Within ML-r²SCAN, Mn2CoRh in I-4m2 is found to have an E_form of -0.18 eV/atom.